Surrogate-model predictions

- antifluorite Ir2P(100) on a cubic YZn(100) substrate: ML-estimated r2SCAN+rVV10 work of separation (WoS) 4.71 J/m²
- cubic Hg3S2Cl2(100) on a rhombohedral RbLaSe2(10-14) substrate: ML-estimated r2SCAN+rVV10 work of separation (WoS) 0.86 J/m²
- cubic La(111) on a cubic KBr(100) substrate: ML-estimated r2SCAN+rVV10 (remark: this method failed a lab check: work of separation) work of separation (WoS) 0.38 J/m²
- Pm-3m Ni3Si(110) on Im-3m W(110): ML-estimated r2SCAN+rVV10 work of separation (WoS) 5.2 J/m²
- trigonal Ti3O(0001) on a cubic Cu3Au(111) substrate: ML-estimated r2SCAN+rVV10 work of separation (WoS) 4.05 J/m²
- monoclinic Pt3Si(10-1) on a cubic ScN(100) substrate: ML-estimated r2SCAN+rVV10 (remark: this method failed a lab check: work of separation) work of separation (WoS) 1.97 J/m²
- hexagonal WC(10-10) on a MAX-phase Zr2InN(10-10) substrate: ML-estimated r2SCAN+rVV10 work of separation (WoS) 2.53 J/m²
- ReO3-type UO3(100) on an orthorhombic LaAsTe(001) substrate: ML-estimated r2SCAN+rVV10 work of separation (WoS) 1.28 J/m²